Note: every value here is a machine-learned estimate of the named method's result; none was calculated or measured. Some random noise has been added.

If ML-r2SCAN is used for an interface between Sc and SiGe(110) containing Cr at an interstitial site (remark: an idealized interface), the resulting energy of segregation (dopant at the optimal interface site minus dopant in the semiconductor) is -2.33 eV.
Evaluating the cumulative binding energy for a vacancy decorated with one Sb and two C on adjacent substitutional sites in Ge (Fd-3m) (remark: all defects neutral) with ML-HSE06 gives 1.91 eV.
We consider B at an interstitial site trapped by a vacancy with one Be on neighbouring lattice sites in germanium, for which the ML-HSE06 incremental binding energy (separate cluster and interstitial minus the combined complex, all neutral) is 4.97 eV.
For reference, the ML-r2SCAN interface segregation energy for an interface between Ni3Si and SiGe(001) containing W at an interstitial site (remark: an idealized interface) is -2.83 eV.
Based on ML-r2SCAN, the dopant segregation energy (positive if the dopant prefers the semiconductor interior to every interface site) for interstitial Nb located at the Si(001)/Ba boundary (remark: an idealized interface) is estimated at -0.87 eV.
If ML-HSE06 is used for substitutional Se on the O site as a nearest neighbour of the F interstitial in quartz-type GeO2, the resulting pairing energy (isolated neutral defects minus neutral pair, positive if bound) is about 0.6 eV.
For the Li interstitial held at the SiV complex in Ge (remark: all defects neutral), the binding energy of the added interstitial expected from ML-HSE06 is 2.1 eV.
For a system consisting of Al(111) in contact with HfSi2(101) (C49 structure) across an interface containing Cl at 12.7 atoms per nm² (remark: not checked against measurements), the ML-r2SCAN work of separation (relaxed, with the impurity staying on whichever surface gives the lower energy) is 0.9 J/m2.
Using ML-r2SCAN, we find that the relaxed work of adhesion for a film of CuZn(110) on ZrN(001) (rock salt structure) with B at 0.44 monolayer coverage at the interface (remark: not checked against measurements) is about 3.0 J/m2.
For an overlayer of Zn(0001) on Al-ended Ti2AlC(0001) (211 MAX structure) with C impurities at 1.4e15 cm⁻² at the buried interface (remark: not checked against measurements), the interfacial work of separation (both surfaces relaxed, impurity retained by the one that binds it more strongly) expected from ML-r2SCAN is 0.43 J/m2.
With ML-r2SCAN, the segregation energy (negative when the best interface site is more stable than a site inside the semiconductor) for one Mo atom in an interstitial position at the boundary between Ge(001) and a film of Ir (remark: an idealized interface) is about -3.05 eV.
Result for an interstitial Mn atom and the Be_Ge substitutional defect in adjacent positions in the SiGe (F-43m) lattice (remark: all defects neutral), ML-HSE06 level, pair binding energy: 2.11 eV.
The ML-HSE06 number for the interstitial-to-cluster binding energy of interstitial W attached to the GaV complex in germanium (remark: all defects neutral) is 3.3 eV.
